Every entry in this file is a machine-learned estimate of what the listed functional would return, not a calculated or measured result. Some random noise has been added.

Based on estimated r2SCAN, the work of separation after relaxation for Sb(0001)/MnP-type NiSi(111) with Ti at a coverage of 0.57 ML between film and substrate (remark: not checked against measurements) is estimated at 1.6 J/m2.
The estimated r2SCAN work of separation after relaxation for the Cu(111)/rhombohedral MoB2-type MoB2(10-14) boundary decorated with a sheet density of 1.0e15 N atoms per cm² (remark: not checked against measurements) is 2.2 J/m2.
As for the 1NN complex of one Ru atom in an interstitial position with the Y-on-Ca substitution in fluorite CaF2, the association energy (energy released on pairing, with all species neutral) with estimated HSE06 comes out at about 0.4 eV.
At the estimated HSE06 level, the pairing energy (isolated neutral defects minus neutral pair, positive if bound) for Ta on the Mo sublattice in the first coordination shell of a vacancy on the Mo sublattice in monolayer MoSe2 is 0.49 eV.
The pair stabilization energy (energy saved by combining two neutral defects into a neutral complex) for a complex of the Au interstitial and the Co interstitial at nearest-neighbour separation in SiGe, according to estimated HSE06, is 1.0 eV.
The estimated r2SCAN data give the best-site segregation energy for the Cu_i defect at the boundary between SiGe(001) and a film of NiSb (remark: an idealized interface) as -1.3 eV.
Estimated r2SCAN | an interface holding P impurities at 1.1e15 cm⁻² between Ni(001) and corundum-type Al2O3(11-20) (remark: not checked against measurements) | interfacial work of separation (both surfaces relaxed, impurity retained by the one that binds it more strongly) | 0.1 J/m2
The value we adopt for the estimated HSE06 pairing energy (isolated neutral defects minus neutral pair, positive if bound) of N substituting for O with the Zn interstitial as its nearest neighbour in hexagonal La2O3 is 4.31 eV.
We consider N on the O sublattice adjacent to Sb substituting for O in Y2O3 (Ia-3), for which the estimated HSE06 pair binding energy (neutral charge states, negative if unbound) is about 1.77 eV.
At the estimated HSE06 level, the pair binding energy (energy of the isolated neutral defects minus that of the neutral pair) for rutile TiO2 containing a single Co interstitial and Si substituting for O as nearest neighbours is about 1.1 eV.
Note that the estimated r2SCAN+rVV10 interfacial work of separation (both surfaces relaxed, impurity retained by the one that binds it more strongly) for Cr(110) on HfO2(-111) (baddeleyite structure) with 1/3 ML of S between them (remark: this method failed a lab check: a work of adhesion's change between two substrates) is 0.7 J/m2.
Estimated defect binding energy (pair and separate parts all uncharged, positive means bound) for the nearest-neighbour pair of one Sr atom in place of a host Si atom and the Y-on-Ge substitution in SiGe (F-43m) (estimated HSE06): 2.37 eV.
Estimated r2SCAN interfacial segregation energy (energy at the preferred interface site, taking the semiconductor interior as zero) for one N atom in an interstitial position sitting between the amorphous Si0.6Ca0.4O1.16N0.29 film and the SiGe(001) surface (remark: an idealized interface; a learned potential made the glass): -0.57 eV.
In estimated HSE06, the binding energy (cost of moving the two defects far apart, all species neutral) associated with Zr at an interstitial site in the first coordination shell of substitutional Bi on the W site in WS2 (P63/mmc) is 1.9 eV.
When H at an interstitial site at the interface between CuSe2 (relaxed from COD 4105298) and Ge(111) (remark: an idealized interface) is treated with estimated r2SCAN, the interface segregation energy (referenced to the dopant inside the semiconductor, negative if the best interface site attracts it) is about -0.7 eV.
Result for germanium containing a substitutional Na atom and a single Ta interstitial as nearest neighbours, estimated HSE06 level, pair binding energy (neutral charge states, negative if unbound): about 2.40 eV.
As for a single vanadium atom replacing Ge immediately neighbouring the Cr-on-Si substitution in SiGe (remark: all defects neutral), the pairwise binding energy with estimated HSE06 comes out at 2.9 eV.
The table lists the estimated HSE06 neutral-pair binding energy (positive when the pair is more stable than its separate neutral parts) for one Zn atom in place of a host Ge atom next to P on the Ge sublattice in SiGe, ordered as zinc blende (the real alloy is random) as 1.5 eV.
